At the ML-r²SCAN level, the Sc-Ni-Pt compound Sc₂Ni₂Pt (P4/mbm) shows a formation enthalpy of -0.7 eV per atom.
At the ML-r2SCAN+rVV10 level, MoCoN (Cmcm) shows a shear elastic modulus of 131 GPa.
According to ML-r2SCAN+rVV10 with HSE06 band edges, tin disulfide monolayer in contact with palladium(100) (remark: this method failed a lab check) has a Schottky barrier Φn of 0.4 eV.
At the ML-r2SCAN+rVV10 level, cubic K₂GeF₆ shows a K0 of 28 GPa.
At the ML-r²SCAN level, SrY3Ni2Ge7 (Amm2) shows a Drude plasma energy ħΩ_p of 3.6 eV.
According to ML-r2SCAN+rVV10, MoSSe monolayer (S side down) in contact with indium(001) has a Wad (unrelaxed) of 0.5 J m-2.
According to ML-r2SCAN with hybrid band edges, an a-Hf₀.₆Sc₀.₄O₁.₈ gate dielectric on gallium nitride (remark: a learned potential made the glass; this method failed a lab check) has a conduction-band offset ΔEc (Hf₀.₆Sc₀.₄O₁.₈ minus GaN) of 1.8 eV.
At the ML-r2SCAN+rVV10 with HSE06 band edges level, a bcc tungsten(100) contact on cadmium diphosphide (100) (remark: this method failed a lab check) shows a Schottky barrier Φn of 1.0 eV.